| Compound | Space group | System | Theory | Remark | Result |
|---|---|---|---|---|---|
| Ce(001) on HfO2(−111) (baddeleyite structure) | - | - | ML-r²SCAN+rVV10 | this method failed a lab check | W$_{sep}$ 1.75 J/m² |
| Sb(0001) contact to 1L BiOBr | - | - | ML-r²SCAN+rVV10 with HSE06 band edges | this method failed a lab check | electron barrier height -0.19 eV |
| trigonal ordered Ba$_{0.5}$Sr$_{0.5}$ZnOSe | #156 | Li dopant on a Zn site | ML-r²SCAN with HSE06 band edges | further charges may be stable | (0/−1) defect level above the top of the valence band 0.60 eV |
| β-Al0.75Ga1.25O3/β-AlIn0.5Ga0.5O3 on β-Al0.75Ga1.25O3(−201) | - | - | an ML model of a dielectric-dependent hybrid+SOC | this method failed a lab check | electron barrier from β-Al$_{0.75}$Ga$_{1.25}$O$_3$ into β-AlIn$_{0.5}$Ga$_{0.5}$O$_3$ -0.40 eV |
| As$_{68}$S$_{32}$ glass (at.%) | - | - | ML-r²SCAN+rVV10 | a learned potential made the glass | Young's modulus 19.9 GPa |
| triclinic K$_2$NaLi$_6$As$_3$ | #2 | - | ML-DFT-HSE06 | - | ε$_∞$ 5.82 |
| orthorhombic CaSmPt$_2$ | #38 | - | ML-DFT-r2SCAN | - | plasma frequency 4.31 eV |
| Cu | - | single cobalt impurity atom | ML-DFT-r2SCAN | - | solution energy E$_{sol}$ (elemental solute reference) 0.53 eV |
| orthorhombic AlVO$_4$ (1 1 0) | #62 | - | ML-r²SCAN+U | - | ionization energy 8.26 eV |
| BaBeO2 | Fmmm | - | ML-DFT-HSE06 | without LO-TO splitting | highest-frequency Γ mode without LO–TO splitting 951 cm^-1 |
| hexagonal KMo$_3$Se$_3$ (10$\bar{1}$1) | #176 | - | ML-DFT-r2SCAN | - | E$_{vac}$ − E$_F$ 3.67 eV |
| Ba$_x$Pb$_{1-x}$SnO$_3$ (x = 0.5)/SrZr$_x$Hf$_{1-x}$O$_3$ (x = 0.75) heterojunction grown on KNbO$_3$(001) | - | - | an ML model of a dielectric-dependent hybrid+SOC | this method failed a lab check | hole barrier from Ba$_{0.5}$Pb$_{0.5}$SnO$_3$ into SrZr$_{0.75}$Hf$_{0.25}$O$_3$ 0.58 eV |